Output of a DFT surrogate for known or invented materials

ML-DFT (r2SCAN) gives Sn3Ga2F9 (R-3c) an electron effective mass m* of 1.53 m₀.